Surrogate-model predictions for materials that may not exist (not calculations)

With ML-r²SCAN+rVV10, we obtain for KGaAt₄(1 0 0) (P2₁/c) a surface formation energy of 0.13 J m⁻².
Calculations on SrLaAgSe₃(0 1 0) (Cmcm) (from the bulk band edges) with ML-HSE06 yield an ionization potential of 4.17 eV.
Calculations on Pt₇InSb₂(0 0 1) (I4/mmm) with an ML model of the study of adsorption in HSE06+D4 (starting from r²SCAN's structures) yield a H adsorption energy (HSE06+D4) of -0.70 eV.
Calculations on a Ru₃Ba electrode on amorphous hafnium oxide with ML-r2SCAN (remark: a learned potential made the glass; this method failed a lab check) yield an effective metal work function of 3.34 eV.
Calculations on platinum(111) deposited on Zr-ended calcium zirconate (010) with ML-r²SCAN+rVV10 (remark: this method failed a lab check) yield a reversible work per unit area to separate the interface into two free surfaces of 1.55 J m⁻².
With ML-r2SCAN, we obtain for MgHf4(PO4)6 (P-1) an electron effective mass m* of 8.2 m0.
With ML-HSE06, we obtain for Ni₃Nb(PO₄)₄ (Pm) an estimated band gap of 0.69 eV.
With ML-r²SCAN+rVV10, we obtain for amorphous C46H50Si4 at 2.972 g/cm³ (remark: a learned potential made the glass) a formation energy per atom of 0.24 eV atom⁻¹.
Calculations on 1L-InSe supported on thallium(0001) with ML-r²SCAN+rVV10 with HSE06 band edges (remark: this method failed a lab check) yield a Schottky barrier Φ_n of 0.04 eV.
With ML-r2SCAN, we obtain for a neutral O vacancy in Bi3Te3O11 (Pn-3) (O-rich) a defect formation enthalpy ΔH_f of 1.43 eV.
Calculations on the magnesium sulfide/Cd₀.₅₆₂₅Zn₀.₄₃₇₅S interface, coherently strained to (001)-oriented GaAs with ML-HSE06 + SOC (remark: this method failed a lab check) yield a ΔE_c (Zn₀.₄₃₇₅Cd₀.₅₆₂₅S relative to MgS) of -1.08 eV.
With ML-r²SCAN+rVV10, we obtain for a-Zr₂₀Si₉.₇Hf₃.₇O₆₆.₇ (remark: a learned potential made the glass) a formation energy per atom of -3.45 eV atom⁻¹.